A fitted model's guesses for materials that may not exist (not simulated directly):

Task: estimate the ML-HSE06 result for N on Se's site in AgGa2AsSe2 [I-4m2] (remark: further charges may be stable).
Answer: (-/0) acceptor level above the valence band 0.29 eV

Task: estimate the ML-r2SCAN result for P and Au on each other's sites in Ba3Au2P4 [C2/m] (charge: 0).
Answer: energy cost of swapping two nearby atoms 0.91 eV